Surrogate-model predictions

- BaI2(001) with a Lu2Si2O7(010) overlayer: ML-r2SCAN+rVV10 separation work 0.7 J m-2
- Nb5N6(0001) with a FePd(101) overlayer: ML-r2SCAN+rVV10 separation work 2.6 J m-2
- W(110) on Zr-ended SrZrO3(010) (orthorhombic perovskite structure): ML-r2SCAN+rVV10 (remark: this method failed a lab check: a work of adhesion's change between two substrates) ideal work of separation (W_sep) 1.9 J m-2
- Ti3Al(10-10) with a BaPd(010) overlayer: ML-r2SCAN+rVV10 separation work 1.9 J m-2
- Cu3Sn(001) with an IrO2(101) overlayer: ML-r2SCAN+rVV10 separation work 2 J m-2
- I-42d CdSnP2(110) on P-4m2 AlGaAs2(112) [zincblende (110)]: ML-r2SCAN+rVV10 separation work 1.7 J m-2
- ZnSiN2(100) with a TiSi(001) overlayer: ML-r2SCAN+rVV10 (remark: this method failed a lab check: work of separation) separation work 2.1 J m-2
- Pm-3m LaSn3(110) on Pm-3m LaCd(111): ML-r2SCAN+rVV10 separation work 2.2 J m-2